Learned estimates of DFT results for known or invented materials.

Compound & Space group & System & Method & Result \\
\hline
rhombohedral Bi₂Pr₂Ir₃ & #166 & - & ML-r2SCAN & plasma energy 3.28 eV \\
orthorhombic Ho₃Mo₃SnSi₂ & #38 & (010) surface plane & ML-r2SCAN & vacuum work function 3.34 eV \\